Estimates for ideal, clean interfaces

| Compound | Theory | Remark | Work of separation [J/m²] |
|---|---|---|---|
| cubic YPd3(111)/cubic Au(111) junction | ML-r2SCAN+rVV10 | - | 3.04 |
| P63/mmc Tc(0001) on Fm-3m PaN(111) | ML-r2SCAN+rVV10 | - | 4.74 |
| Pm-3m Sc3InN(110) on P-3m1 ZrS2(0001) | ML-r2SCAN+rVV10 | this method failed a lab check: work of separation | 1.82 |
| orthorhombic NiSb2(010)/tetragonal CuPN2(110) junction | ML-r2SCAN+rVV10 | this method failed a lab check: work of separation | 1.12 |